Surrogate-model predictions

{"compound": "BaNbO₃(100) deposited on hexagonal C(0001)", "method": "ML-predicted r2SCAN+rVV10", "work of separation W_sep [J/m2]": 0.96}
{"compound": "ThIr₅(112̄1) deposited on YbHg(111)", "method": "ML-predicted r2SCAN+rVV10", "work of separation W_sep [J/m2]": 2.95}
{"compound": "ZrMo₂(110) deposited on MoO₃(100)", "method": "ML-predicted r2SCAN+rVV10", "remark": "this method failed a lab check: work of separation", "work of separation W_sep [J/m2]": 3.82}
{"compound": "TmIn₃(100) deposited on hexagonal C(0001)", "method": "ML-predicted r2SCAN+rVV10", "work of separation W_sep [J/m2]": 0.76}
{"compound": "Ag₂GeS₃(110) deposited on CaSO₄(100)", "method": "ML-predicted r2SCAN+rVV10", "work of separation W_sep [J/m2]": 0.29}
{"compound": "Pt₃Ge(101) deposited on monoclinic MoO₂(010)", "method": "ML-predicted r2SCAN+rVV10", "work of separation W_sep [J/m2]": 1.62}
{"compound": "Mg(101̄0) deposited on WTe₂(001)", "method": "ML-predicted r2SCAN+rVV10", "work of separation W_sep [J/m2]": 0.57}
{"compound": "I4/mcm Ir3Si(101) on F-43m AgI(111)B", "method": "ML-predicted r2SCAN+rVV10", "remark": "this method failed a lab check: work of separation", "work of separation W_sep [J/m2]": 1.3}
{"compound": "Fe(111) deposited on β-W(111)", "method": "ML-predicted r2SCAN+rVV10", "work of separation W_sep [J/m2]": 6.39}
{"compound": "Pd₃Te₂(021) deposited on IrGe(001)", "method": "ML-predicted r2SCAN+rVV10", "work of separation W_sep [J/m2]": 2.13}
{"compound": "HfB₂(101̄1) deposited on TlBr(110)", "method": "ML-predicted r2SCAN+rVV10", "remark": "this method failed a lab check: work of separation", "work of separation W_sep [J/m2]": 0.96}
{"compound": "NiSi(111) deposited on Nb(110)", "method": "ML-predicted r2SCAN+rVV10", "work of separation W_sep [J/m2]": 4.1}